Learned estimates of DFT results for known or invented materials (not simulated directly):

[ML-r2SCAN+U] CeNi3Bi3SeO10 in P4mm, No. 99: spin polarisation at Fermi level = 66 %
[ML-r2SCAN with spin–orbit coupling] ZrW2O8 (zirconium tungstate) in Pmn2_1, No. 31: valence spin splitting = 0.08 meV
[ML-r2SCAN+rVV10] BaAg2HfS4 in I222, No. 23, at T = 300 K: median free path (heat carriers) = 7.4 nm
[ML-r²SCAN] Ho3PdAu2O3 in I4/m: elastic constant (C13) = 81 GPa
[ML-r²SCAN] NaSr2BiO5 in Immm, No. 71: electron density of states mass = 0.58 m_e
[ML-r2SCAN+rVV10 with HSE06 band edges] F-43m AlAs(110) on P3121 BeF2(10-11): conduction offset (film less substrate) = -2.48 eV
[ML-r2SCAN+rVV10 shifted to the HSE06 gap] Cs2Sr2O3 in C2/m: birefringence at long wavelengths = 0.049